| crystal | symmetry | case | method | ionisation energy [eV] |
|---|---|---|---|---|
| monoclinic Na4Ca2SiP4 | Cc | (010) slab | ML-r2SCAN | 2.7 |
| orthorhombic Ba3SnS4 | Pmmm | (102) slab | ML-r²SCAN+rVV10 | 3.8 |